ML estimates for known or invented materials.

ScAu2Ca2 (space group C2/m) by ML-r²SCAN -> spectral reflectance R(λ) at 450 nm 54 %
Mg3As12Ga (space group P4/mmm) by ML-r²SCAN -> spectral reflectance R(λ) at 450 nm 56 %
In4IrY5 (space group P4/mmm) by ML-r²SCAN -> spectral reflectance R(λ) at 450 nm 54 %
Au4Y2Rb (space group I4/mmm) by ML-r²SCAN -> spectral reflectance R(λ) at 450 nm 42 %
Ni2Cu10Zn45Mn3 (space group P4/mmm) by ML-r²SCAN -> spectral reflectance R(λ) at 450 nm 67 %
Al3Ta3Sb3S (space group R-3m) by ML-r2SCAN+rVV10 -> spectral reflectance R(λ) at 450 nm 46 %
Al3InZn3 (space group P6_3/mmc) by ML-r²SCAN -> spectral reflectance R(λ) at 450 nm 87 %
InPdHf (space group P-62m) by ML-r²SCAN -> spectral reflectance R(λ) at 450 nm 51 %
Ag3Ni3Zr2Hf3Se (space group P-42m) by ML-r²SCAN -> spectral reflectance R(λ) at 450 nm 45 %
Pd9Ir2ZnYLa4 (space group P4/mmm) by ML-r²SCAN -> spectral reflectance R(λ) at 450 nm 48 %
BaAuZn4 (space group P4/mmm) by ML-r²SCAN -> spectral reflectance R(λ) at 450 nm 64 %
Cr15Y2Ba3Sb5 (space group Pmc2_1) by ML-r²SCAN -> spectral reflectance R(λ) at 450 nm 45 %
TaVC (space group Pmn2_1) by ML-r²SCAN -> spectral reflectance R(λ) at 450 nm 50 %
Al2PdRhY2 (space group R-3m) by ML-r²SCAN -> spectral reflectance R(λ) at 450 nm 47 %
NiGaPd6 (space group P4/mmm) by ML-r²SCAN -> spectral reflectance R(λ) at 450 nm 62 %
U4SbTe2Sr (space group P2/m) by ML-r2SCAN+rVV10 -> spectral reflectance R(λ) at 450 nm 35 %